Surrogate-model predictions

diamond-cubic Ge [Fd-3m], oxygen interstitial beside substitutional zinc on the germanium sublattice; surrogate HSE06; neutral-state association energy: 0.21 eV
zinc-blende ZnS, B occupying one Zn site immediately neighbouring substitutional W on the Zn site; ML-HSE06; binding energy (positive if they attract) (B_Zn(+1) + W_Zn(-1) → B_Zn–W_Zn(0)): 0.72 eV
molybdenite (MoS2) [P63/mmc], missing S atom beside substitutional Be on the Mo sublattice; estimated HSE06; binding energy of the complex formed via Be_Mo(-1) + v_S(0) → Be_Mo–v_S(-1): 1.37 eV
β-Si3N4, nearest-neighbour pair of Zr occupying one Si site and O at an interstitial site; ML-HSE06 (remark: shallow levels aren't counted); 0/-2 thermodynamic level (from VBM): 2.33 eV
WC-type TaN, Co_N-V_N pair; ML-r2SCAN; migration barrier: 4.74 eV
silicon, interstitial Co immediately neighbouring an extra Cl atom between lattice sites; estimated HSE06 (remark: shallow levels aren't counted); transition level above valence band (+1/0): 0.67 eV
crystalline InGaZnO4, with Ga and Zn ordered in rows, nearest-neighbour configuration of Sr on the Zn sublattice and the Ga_Zn substitutional defect; estimated HSE06; binding energy associated with Ga_Zn(+1) + Sr_Zn(0) → Ga_Zn–Sr_Zn(+1): 0.07 eV
hexagonal GaN, single Ag atom replacing Ga with substitutional Ca on the Ga site as its nearest neighbour; ML-predicted HSE06; neutral complex dissociation energy: 0.58 eV
4H-SiC [P63mc], one Cr atom in an interstitial position paired with the Al-on-Si substitution at nearest-neighbour distance; estimated HSE06; binding energy (positive if they attract) (Fermi level at the valence band's top): 1.26 eV
h-BN, complex of silver at a boron site and sodium in place of one boron atom; surrogate HSE06; binding energy (positive if they attract) (Ag_B(-1) + Na_B(0) → Ag_B–Na_B(-1)): 2.06 eV
monoclinic HfO2, complex of interstitial Na and Ti on the Hf sublattice at nearest-neighbour separation; ML-predicted HSE06; stabilization energy of the pair in Ti_Hf(+1) + Na_i(+1) → Ti_Hf–Na_i(+2): 0.31 eV
cubic GaAs, complex of a strontium atom occupying a gallium site and a chromium atom at an interstitial site; ML-predicted HSE06 (remark: shallow levels aren't counted); 0/-1 thermodynamic level (from VBM): 1.32 eV
MgO [Fm-3m], one Sc atom in place of a host Mg atom adjacent to a single P atom replacing O; ML-predicted HSE06 (remark: shallow levels aren't counted); location of ε(+2/+1) above the valence band edge: 1.7 eV
AlAs [F-43m], migration of interstitial palladium, zinc-blende, charge +1; ML-predicted r2SCAN; kinetic barrier to long-range diffusion: 0.39 eV
hexagonal La2O3 [P-3m1], In on La's site next to Zr on La's site; ML-predicted HSE06; defect-pair binding energy for In_La(-2) + Zr_La(0) → In_La–Zr_La(-2): 0.37 eV
diamond, Si_int in charge state +2; ML-predicted r2SCAN; energy barrier for diffusion (excluding formation): 2.67 eV
zinc-blende CdTe, complex of an As_Te substitution and Ge substituting for Cd; surrogate HSE06 (remark: shallow levels aren't counted); ε(+1/-1) referenced to the valence band edge: 1.18 eV
zinc-blende SiGe, 1NN complex of Ag on the Ge sublattice with an interstitial Mn atom, an ordered alloy; ML-HSE06; pair binding energy for a Fermi level at the conduction band's bottom: 1.16 eV
α-Al2O3, interstitial O immediately neighbouring substitutional Sc on the Al site; ML-HSE06 (remark: shallow levels aren't counted); thermodynamic charge transition level (+2/+1) from the valence band: 0.21 eV
rutile SnO2, Si on Sn's site next to Sr on Sn's site; surrogate HSE06; fixed-charge binding energy (q = 0): 1.23 eV
tetragonal SrTiO3 [I4/mcm], nearest-neighbour configuration of Mn at an interstitial site and the Sc-on-Ti substitution; ML-HSE06 (remark: shallow levels aren't counted); location of ε(+1/0) above the valence band edge: 2.31 eV
monoclinic ZrO2, Ga in place of one Zr atom next to a V_Zr vacancy; ML-HSE06 (remark: shallow levels aren't counted); transition level below conduction band (0/-1): 4.07 eV
alpha-quartz SiO2 [P3221], complex of As at a site normally held by O and the Sr-on-Si substitution at nearest-neighbour separation; surrogate HSE06; binding energy (positive if they attract) (As_O(+1) + Sr_Si(0) → As_O–Sr_Si(+1)): 5.76 eV
LaAlO3 [R-3c], +1 state of Co in interstitial configuration, rhombohedral; ML-r2SCAN; rate-limiting migration barrier: 1.25 eV
In0.5Ga0.5As, with In and Ga in alternate (001) planes (the real alloy is mostly random), Hf at a site normally held by Ga in the first coordination shell of I on the As sublattice; estimated HSE06; binding energy when E_F lies at the conduction band's bottom: -0.22 eV
zinc-blende InP, Mo_In substitutional defect and a single In vacancy side by side; estimated HSE06; pair binding energy for a Fermi level at the conduction band's bottom: 0.81 eV
wurtzite ZnO, F on O's site next to Mn on Zn's site; ML-estimated HSE06; binding energy at E_F = the valence band's top: -0.75 eV
Y3Al5O12 [Ia-3d], Co interstitial with charge +2, garnet; ML-r2SCAN; hopping barrier for long-range diffusion: 0.73 eV
zinc-blende BAs, one H atom in an interstitial position paired with Na at a site normally held by B at nearest-neighbour distance; estimated HSE06; energy lowering upon pairing, Na_B(0) + H_i(0) → Na_B–H_i(0): 1.63 eV
HfZrO4 [Pc], single O interstitial next to substitutional Na on the Hf site, an ordered alloy; ML-HSE06; binding energy associated with Na_Hf(-3) + O_i(-2) → Na_Hf–O_i(-5): -0.13 eV
ZnSe [F-43m], migration of interstitial Hf, zinc-blende, charge +1; ML-estimated r2SCAN; activation energy for migration: 1.45 eV
orthorhombic Si2N2O, Cl on N's site next to Se on N's site; ML-estimated HSE06 (remark: shallow levels aren't counted); location of ε(-1/-3) above the valence band edge: 6.24 eV